Surrogate-model predictions

ML-r2SCAN+rVV10 gives Cd(10-10) covered by ScB$_2$(11-20) an ideal work of separation (W$_{sep}$) of 2.15 J/m2. ML-r2SCAN+rVV10 predicts that ZnGeN$_2$(010) covered by TaSb$_2$(001) (remark: this method failed a lab check: work of separation) has an ideal work of separation (W$_{sep}$) of 2.78 J/m2. ML-r2SCAN+rVV10 predicts that P4/nmm TaMoN(001) on P-6m2 TaN(10-10) has an ideal work of separation (W$_{sep}$) of 1.54 J/m2. ML-r2SCAN+rVV10 predicts that InGaO$_3$(11-20) covered by KH(110) has an ideal work of separation (W$_{sep}$) of 1.41 J/m2.